LaSbO3 [Pnma], vacancy-mediated oxygen self-diffusion, ion charge: -2, path: the easiest by ML-HSE06 on a learned potential's paths -> migration barrier 0.47 eV